Machine-learning estimates for possibly hypothetical materials (not calculations).

ML-DD-RSH-CAM run on ordered ZnTe₀.₅Se₀.₅ (P3m1), vanadium incorporated on the Zn sublattice (remark: further charges may be stable) finished: (0/-1) CTL above the VBM = 1.9 eV
ML-r2SCAN+rVV10 with HSE06 band edges run on single-layer arsenene contacted by NiSi₂(111) (remark: this method failed a lab check) finished: electron barrier height = 0.8 eV
ML-r2SCAN+rVV10 with HSE06 band edges run on Ba₄Bi₂O (I4mm), C incorporated on the O sublattice (C_{O}) (remark: further charges may be stable) finished: (+1/0) CTL above the VBM = 0.2 eV
ML-r2SCAN+rVV10 run on Y (R-3m), dilute Al solute finished: solution enthalpy referenced to the pure solute element = -0.6 eV
ML-HSE06 hybrid DFT run on LuScO₃(11-24) surface (P6₃/mmc), from the bulk band edges finished: E_vac − E_VBM = 6.5 eV
ML-r2SCAN+rVV10 run on amorphous Cu77Ta23 oxynitride with 20% N (remark: a learned potential made the glass) finished: mass per unit volume = 6.7 g/cm3
ML-r2SCAN+rVV10 with HSE06 band edges run on LaOF(100) with a Bi₂Te₃(0001) overlayer finished: VBO (Bi₂Te₃ − LaOF) = 0.8 eV
ML-DFT (PBEsol) run on Na₃Y₂V₃S₉ (R3m) finished: formation energy per atom = -1.3 eV atom⁻¹
ML-HSE06 + SOC run on In₀.₁₈₇₅Al₀.₈₁₂₅As₀.₀₆₂₅Sb₀.₉₃₇₅/InₓAl₁₋ₓAs (x = 0.125) heterojunction, coherently strained to (001)-oriented InP (remark: this method failed a lab check) finished: VBO (In₀.₁₈₇₅Al₀.₈₁₂₅As₀.₀₆₂₅Sb₀.₉₃₇₅ − In₀.₁₂₅Al₀.₈₇₅As) = 0.9 eV
ML-DFT (PBEsol) run on La6CoCu6Pt5Rh2 (I4/mmm) finished: bulk modulus B_0 = 113 GPa
ML-r2SCAN+rVV10 run on film of body-centered cubic W(111) on LaPb₃(100) (remark: this method failed a lab check) finished: separation work = 2.9 J/m^2
ML-r2SCAN meta-GGA run on RbVMoO₆ (Cm) finished: electron band mass = 5 m_e
ML-HSE06 hybrid DFT run on YMnGaO₅ (Pbam) finished: predicted bandgap energy = 3.6 eV
ML-r2SCAN with HSE06 band edges run on ZnAl₂O₄ (Fd-3m), Cl incorporated on the O sublattice (Cl_{O}) (remark: further charges may be stable) finished: (0/-1) CTL above the VBM = 5.9 eV
ML-r2SCAN meta-GGA run on Re3Ta on amorphous Al2O3 (remark: a learned potential made the glass) finished: unrelaxed work of separation = 2.7 J/m^2
ML-r2SCAN+rVV10 run on Al₂Sn₂Se₅(201) surface (C2/m) finished: E_vac − E_VBM = 5.1 eV
ML-r2SCAN meta-GGA run on ordered K₁.₇₅Rb₀.₂₅TlBiF₆ (P-1) finished: predicted bandgap energy = 4.3 eV
ML-r2SCAN+rVV10 with HSE06 band edges run on P42/mnm GeO2(100) on R-3c Cr2O3(0001) finished: VBO (GeO₂ − Cr₂O₃) = -2.3 eV
ML-r2SCAN meta-GGA run on Zr₅CAs₃(10-10) surface (P6₃/mcm) finished: surface energy σ = 1.3 J/m^2
ML-r2SCAN+rVV10 run on non-crystalline Te₄₄Sb₂₄Ti₁₇As₁₅ (remark: a learned potential made the glass) finished: tensile modulus = 29 GPa
ML-r2SCAN meta-GGA run on ZrPt₃–GaN(10-10) interface finished: specific interfacial energy = 1.4 J/m^2
ML-r2SCAN meta-GGA run on VH₂–GaN(10-10) interface finished: specific interfacial energy = 1.6 J/m^2
ML-HSE06 hybrid DFT run on ordered Ge₀.₁₂₅Si₀.₈₇₅O₂ (P3₁21) (remark: without LO-TO splitting) finished: top zone-centre optical mode = 1209 cm^-1
ML-r2SCAN with HSE06 band edges run on CoZn₁₃–Si(111) interface, with interfacial Ga (remark: this method failed a lab check) finished: electron barrier height = 0.7 eV